Estimates, from a fitted model

# ML-estimated work function [eV]; ML-estimated volume per atom [Å³]
RbDy2AsSe7 is 4.29 27.8
Pr2TeS2 is 4.49 28.5
H4K5NO17Sn5Sr4 is 3.93 14.34
GeH6CBr3N is 4.78 16.18
PbBi0.5Sb1.5Te4 is 5.10 32.4
CaAl4 is 3.65 21.1
DyO6 is 5.51 14.42
Rb2SiSe3 is 4.02 33.3